formula, method, remark, per-atom formation energy [eV atom⁻¹]
amorphous Si48La28Zr14B10 oxynitride with 20% N, ML-r2SCAN+rVV10, a learned potential made the glass, -2.87
glassy CoTaB (atomic ratio Co:Ta:B = 58:27:15), ML-r2SCAN meta-GGA, a learned potential made the glass, -0.05
Mg21Hf14.5Si4.8O59.7 glass, ML-r2SCAN+rVV10, a learned potential made the glass, -3.29
glassy Zr3W2, ML-r2SCAN meta-GGA, a learned potential made the glass, 0.24
amorphous Si65Ca35 oxynitride with 11% N, ML-r2SCAN+rVV10, a learned potential made the glass, -2.91
amorphous Al65P22Mg13 oxide, ML-r2SCAN+rVV10, a learned potential made the glass, -3.02
InSbTe glass (atomic ratio In:Sb:Te = 32:43:25), ML-r2SCAN+rVV10, a learned potential made the glass, -0.08
Si15.2B13.3Al4.4Y4.1O63 glass, ML-r2SCAN+rVV10, a learned potential made the glass, -2.94
"Si–La–O–N glass (29.9 at.% Si, 7.5 at.% La, 45.7 at.% O and 16.9 at.% N)", ML-r2SCAN+rVV10, a learned potential made the glass, -2.57
glassy FeTcCoY (atomic ratio Fe:Tc:Co:Y = 47:25:15:13), ML-r2SCAN meta-GGA, a learned potential made the glass, 0.16
glassy CoSiB (atomic ratio Co:Si:B = 72:12:16), ML-r2SCAN meta-GGA, a learned potential made the glass, -0.05
amorphous Ta47Si24Bi18La11 oxide, ML-r2SCAN+rVV10, a learned potential made the glass, -2.87